Approximate values from a learned model for materials that may not exist (not calculations)

Ca2LaSbO6 (Pbam)
functional: ML-r2SCAN+U
ΔHf: -3.0 eV/atom

Y3Cu/amorphous SiO2
functional: ML-r2SCAN
remark: a learned potential made the glass
unrelaxed work of separation: 3.5 J/m2

crystalline Zr3Nb on amorphous HfO2 with 2 O/nm² between them
functional: ML-r2SCAN
remark: a learned potential made the glass; this method failed a lab check
gate electrode EWF: 3.6 eV

a-Al2O3–P2O5–Na2O (49 mol% Al2O3, 37 mol% P2O5, 14 mol% Na2O)
functional: ML-r2SCAN with HSE06's shift
remark: a learned potential made the glass; this method failed a lab check
predicted optical band gap Eg from the Tauc plot: 6.7 eV

Cu2Ga13 (P-1), neutral Cu monovacancy, μ_Cu at the Cu-rich limit
functional: ML-r2SCAN
E_f: 0.3 eV

BiMoO4Cl(100) (Pca2_1)
functional: ML-r2SCAN
surface energy σ: 0.3 J/m2

K2Bi2Cu (Immm)
functional: ML-r2SCAN+rVV10
ΔHf: -0.3 eV/atom

P63/mmc MoSe2(0001) on I-43m Li3NbO4(100)
functional: ML-r2SCAN+rVV10 with HSE06 band edges
valence band lineup (MoSe2 measured from Li3NbO4): 2.1 eV